Machine-learning estimates, not calculations

{"compound": "tetragonal CoPt(001) on a cubic YRh2(111) substrate", "method": "ML-r2SCAN+rVV10", "work of separation per unit area [J m⁻²]": 3.8}